tetragonal TlBaTe2 [I4/mcm], V_Te⁰ defect, Te-rich conditions; ML-r2SCAN+rVV10; defect formation energy: 1.1 eV
Ga2AsP [I-42d], neutral As vacancy, As-rich; ML-r2SCAN+rVV10; defect formation energy: 4.0 eV